Machine-learning estimates, not calculations

Q: What does estimated r2SCAN+rVV10 give for a bcc Ta (110)/monoclinic Ta₂Se₃ (101̄) junction?
A: The work of separation is 2.1 J/m².

Task: estimate the estimated r2SCAN+rVV10 result for the Al (111)/Sr₂TiO₄ (001) interface (remark: this method failed a lab check: a work of adhesion's change between two substrates).
Answer: work of separation 1.1 J/m²

Task: estimate the estimated r2SCAN+rVV10 result for I4/mcm V5Si3(101) on P63/mmc Zn(10-10).
Answer: work of separation 2.9 J/m²

Task: estimate the estimated r2SCAN+rVV10 result for a cubic LaMg₂ (111)/fcc Au (111) junction.
Answer: work of separation 3 J/m²

Task: estimate the estimated r2SCAN+rVV10 result for the Ag (111)/LiF (001) interface (remark: this method failed a lab check: a work of adhesion's change between two substrates).
Answer: work of separation 0.4 J/m²

Task: estimate the estimated r2SCAN+rVV10 result for a cubic Ca (110)/cubic K₂PtCl₆ (110) junction (remark: this method failed a lab check: work of separation).
Answer: work of separation 2.9 J/m²

Q: What does estimated r2SCAN+rVV10 give for a WC-type MoP (101̄1)/orthorhombic Mo₂C (101) junction?
A: The work of separation is 4.2 J/m².

Task: estimate the estimated r2SCAN+rVV10 result for a B2 YAg (111)/cubic TbNiSb (110) junction (remark: this method failed a lab check: work of separation).
Answer: work of separation 2.2 J/m²

Q: What does estimated r2SCAN+rVV10 give for a hexagonal Sm (0001)/orthorhombic Hf₃AlN (021) junction?
A: The work of separation is 2.9 J/m².

Task: estimate the estimated r2SCAN+rVV10 result for the Li (110)/Ti-ended Ti₃AlC₂ (0001) interface (remark: this method has passed no lab check, and failed one on pairs that react).
Answer: work of separation 1.9 J/m²

Task: estimate the estimated r2SCAN+rVV10 result for a bcc W (100)/cubic RbF (100) junction (remark: this method failed a lab check: work of separation).
Answer: work of separation 0.7 J/m²

Task: estimate the estimated r2SCAN+rVV10 result for a kagome CoSn (0001)/L12 VIr₃ (111) junction.
Answer: work of separation 5.3 J/m²

Q: What does estimated r2SCAN+rVV10 give for a tetragonal Nb₅Te₄ (110)/tetragonal TiGa₃ (001) junction?
A: The work of separation is 1.6 J/m².

Task: estimate the estimated r2SCAN+rVV10 result for the V (110)/ScPO₄ (100) interface (remark: this method failed a lab check: a work of adhesion's change between two substrates).
Answer: work of separation 1.3 J/m²

Q: What does estimated r2SCAN+rVV10 give for a cubic Cu₃TaS₄ (100)/orthorhombic Bi₂GeO₅ (100) junction?
A: The work of separation is 0.7 J/m².

Task: estimate the estimated r2SCAN+rVV10 result for an orthorhombic FeAl₆ (001)/rhombohedral RbSmSe₂ (0001) junction (remark: this method failed a lab check: work of separation).
Answer: work of separation 0.3 J/m²

Task: estimate the estimated r2SCAN+rVV10 result for 6H SiC(0001)A on P42/nmc HfO2(101).
Answer: work of separation 2.3 J/m²

Task: estimate the estimated r2SCAN+rVV10 result for the Hf (0001)/β-gallia-type Ga₂O₃ (010) interface (remark: this method failed a lab check: a work of adhesion's change between two substrates).
Answer: work of separation 4.3 J/m²

Q: What does estimated r2SCAN+rVV10 give for P6/mmm LaZn5(0001) on Fm-3m Au(100)?
A: The work of separation is 3 J/m².

Q: What does estimated r2SCAN+rVV10 give for a hexagonal Co (101̄0)/hexagonal Hf (101̄1) junction?
A: The work of separation is 4.4 J/m².

Task: estimate the estimated r2SCAN+rVV10 result for a tetragonal Ba₂CaWO₆ (110)/TiO₂ (112) [I4₁/amd] junction.
Answer: work of separation 1.1 J/m²

Q: What does estimated r2SCAN+rVV10 give for Cmcm YGe3(010) on Fm-3m ErSb(100)?
A: The work of separation is 1.7 J/m².

Task: estimate the estimated r2SCAN+rVV10 result for I4/mmm VNi3(001) on Pnma Sr3GeO(010) (remark: this method failed a lab check: work of separation).
Answer: work of separation 1.8 J/m²

Q: What does estimated r2SCAN+rVV10 give for a tetragonal NbTe₄ (100)/bcc Na (110) junction?
A: The work of separation is 1.2 J/m².

Q: What does estimated r2SCAN+rVV10 give for a delafossite PtCoO₂ (0001)/rhombohedral Ba₃As₂O₈ (0001) junction (remark: this method failed a lab check: work of separation)?
A: The work of separation is 1.3 J/m².

Q: What does estimated r2SCAN+rVV10 give for an orthorhombic GaO₂H (100)/rhombohedral RbDyO₂ (101̄4) junction?
A: The work of separation is 0.9 J/m².

Q: What does estimated r2SCAN+rVV10 give for the Mg (0001)/LaInO₃ (100) interface (remark: this method failed a lab check: a work of adhesion's change between two substrates)?
A: The work of separation is 1.8 J/m².

Q: What does estimated r2SCAN+rVV10 give for the Sb (0001)/TaB (111) interface (remark: this method has passed no lab check, and failed one on pairs that react)?
A: The work of separation is 1.5 J/m².

Task: estimate the estimated r2SCAN+rVV10 result for a bcc Ta (100)/cubic InSb (100) junction (remark: this method failed a lab check: work of separation).
Answer: work of separation 2.8 J/m²

Task: estimate the estimated r2SCAN+rVV10 result for a cubic TaIr₃ (100)/tetragonal ZnSnAs₂ (100) junction (remark: this method failed a lab check: work of separation).
Answer: work of separation 3.3 J/m²

Q: What does estimated r2SCAN+rVV10 give for an orthorhombic Ru₅Si₃ (010)/hexagonal Ru (101̄0) junction?
A: The work of separation is 4.8 J/m².

Q: What does estimated r2SCAN+rVV10 give for a rhombohedral B₁₃C₂ (011̄2)/tetragonal TiAl₃ (112) junction?
A: The work of separation is 4.3 J/m².